| crystal | space group | functional | estimated band gap [eV] |
|---|---|---|---|
| Tl2UI2Br4 | C2/m | ML-r²SCAN+U+rVV10 | 1.6 |
| La2Pd4Pt2P | I4/mmm, no. 139 | ML-r²SCAN | 0.0 |
| CaCdBi3Pd | P4/nmm, no. 129 | ML-r²SCAN+rVV10 | 0.0 |
| LuMgMn4 | F-43m | ML-r²SCAN | 0.0 |
| C10H14MnN8O2 | P-1, no. 2 | ML-r²SCAN+U | 2.5 |
| MgCu2Si | Fm-3m, no. 225 | ML-r²SCAN | 0.0 |
| BeCu4Tc6W2 | P4/nmm | ML-r²SCAN | 0.0 |
| Na10Pu3V3Cl24 | P4/mmm, no. 123 | ML-r²SCAN+U+rVV10 | 1.1 |